ML estimates for materials that may not exist (not first-principles results):

With ML-r²SCAN, we obtain for the (100) GaN surface in Amm2 an E_vac − E_VBM of 5.9 eV.
With ML-r2SCAN+rVV10, we obtain for C13H17BrO5P in P21 a predicted energy band gap of 3.8 eV.
With ML-r²SCAN, we obtain for the (211) FAs3 surface in Pm-3m a work function Φ of 4.8 eV.
Calculations on Cmcm NiB(010) on P4mm PbTiO3(100) with ML-r2SCAN+rVV10 with HSE06 band edges (remark: this method failed a lab check) yield an electron Schottky barrier of 0.9 eV.
Calculations on In0.5Ga0.5P/In0.125Ga0.875P on InP(001) with ML-HSE06 with spin–orbit coupling (remark: this method failed a lab check) yield an Ev(first layer) - Ev(second layer) of -0.2 eV.
With ML-r2SCAN+rVV10, we obtain for SrSnLaCl in P63mc a formation energy per atom of -1.5 eV atom⁻¹.
With ML-HSE, we obtain for the (001) surface of Ca2Nb2O7 in P21 (from the bulk band edges) an E_vac − E_VBM of 7.5 eV.
With ML-r2SCAN+U, we obtain for FeBa2O3 in Immm (remark: without LO-TO splitting) a top zone-centre optical mode of 485 cm^-1.